# Approximate values from a learned model for known or invented materials

| Formula | Symmetry | System | Functional | Median mean free path of heat carriers [nm] |
|---|---|---|---|---|
| BYO2Te | I4mm | at 300 K | ML-r²SCAN | 14 |
| tetragonal Ca$_{3}$YAlFe$_{4}$Sn$_{2}$O$_{16}$ | No. 119 | for T = 300 K | ML-r2SCAN+U | 22 |
| monoclinic GeMoO$_{5}$ | No. 14 | for T = 300 K | ML-r2SCAN+rVV10 | 33 |
| orthorhombic Ba$_{5}$Se$_{4}$S | No. 71 | for T = 300 K | ML-r²SCAN | 41 |